Estimated by a model fitted to DFT

formula & case & functional & result \\
\hline
hafnon, HfSiO4 & Ba_Si-Ti_Hf complex & ML-HSE06 & energy lowering upon pairing, Ba_Si(+1) + Ti_Hf(0) → Ba_Si–Ti_Hf(+1) 1.25 eV \\
rhombohedral perovskite LaAlO3 & one Si atom in place of a host La atom immediately neighbouring the Be_Al substitutional defect & ML-estimated HSE06 & reaction energy gain for Be_Al(+2) + Si_La(+1) → Be_Al–Si_La(+3) 0.79 eV \\
zinc-blende InP & beryllium atom at an interstitial site beside carbon in place of one indium atom & ML-predicted HSE06 & binding energy (positive if they attract) (Fermi level at mid-gap) 1 eV \\
rutile SnO2 & Ge_Sn-Si_Sn complex & ML-estimated HSE06 & equilibrium binding energy at mid-gap 0.06 eV \\